{"formula": "Mo (110)/PbWO4 (101) interface", "xc": "ML-r²SCAN+rVV10", "remark": "this method failed a lab check", "interface separation energy [J/m²]": 1.1}